Cu1 Mg4 Y5 in No. 123 by ML-r2SCAN => R(550 nm) 51.1 %
CsNdS2 in R-3m by ML-r2SCAN => electron polaron binding energy 67 meV